Surrogate-model predictions

{"formula": "Pm-3m NbIr3(111)/P4/mmm FePt(001)", "xc": "ML-r²SCAN+rVV10", "separation work [J/m^2]": 5}
{"formula": "Fddd TiGe2(111)/P-3m1 Ni2In3(0001)", "xc": "ML-r²SCAN+rVV10", "separation work [J/m^2]": 1.98}
{"formula": "R-3m PtCoO2(0001) on Fm-3m Pd(111)", "xc": "ML-r²SCAN+rVV10", "separation work [J/m^2]": 5.1}
{"formula": "Cmcm YGe3(010)/Cmmm BiTi8O7(010)", "xc": "ML-r²SCAN+rVV10", "separation work [J/m^2]": 2.05}
{"formula": "Pm-3m LuMg(100)/I4_1/a SrWO4(001)", "xc": "ML-r²SCAN+rVV10", "remark": "this method failed a lab check: work of separation", "separation work [J/m^2]": 3.1}
{"formula": "La(111) on Ta-ended TaN(0001) (ε-TaN structure)", "xc": "ML-r²SCAN+rVV10", "remark": "this method has passed no lab check, and failed one on pairs that react", "ideal work of separation (W_sep) [J/m^2]": 3.53}
{"formula": "C2/m CuAl(11-2)/Fd-3m ScNi2(111)", "xc": "ML-r²SCAN+rVV10", "separation work [J/m^2]": 3.65}
{"formula": "I4/mmm NbGa3(001) on R-3m MoB2(10-14)", "xc": "ML-r²SCAN+rVV10", "separation work [J/m^2]": 3.15}
{"formula": "Pm-3m ScPt(111)/Pnma YCuS2(001)", "xc": "ML-r²SCAN+rVV10", "remark": "this method failed a lab check: work of separation", "separation work [J/m^2]": 1.22}
{"formula": "P6_3/mmc V2AlC(10-10)/Pm-3m HoHg(100)", "xc": "ML-r²SCAN+rVV10", "separation work [J/m^2]": 2.55}
{"formula": "Fd-3m LaRu2(111) on P63/mmc Li3P(0001)", "xc": "ML-r²SCAN+rVV10", "remark": "this method failed a lab check: work of separation", "separation work [J/m^2]": 1.71}
{"formula": "Pm-3m Ni3Ge(100)/C2/m MgV2O6(001)", "xc": "ML-r²SCAN+rVV10", "remark": "this method failed a lab check: work of separation", "separation work [J/m^2]": 1.76}
{"formula": "R-3 BaSnF6(01-12)/Fm-3m LiCl(100)", "xc": "ML-r²SCAN+rVV10", "separation work [J/m^2]": 0.5}
{"formula": "I4_1/amd YSi2(001)/P4_2/mnm TaO2(110)", "xc": "ML-r²SCAN+rVV10", "separation work [J/m^2]": 1.29}
{"formula": "P4/nmm ZrS(001)/Pnnm FeP2(101)", "xc": "ML-r²SCAN+rVV10", "remark": "this method failed a lab check: work of separation", "separation work [J/m^2]": 1.58}
{"formula": "Fm-3m NdTe(100)/Pm-3m Ti3InN(110)", "xc": "ML-r²SCAN+rVV10", "separation work [J/m^2]": 2.13}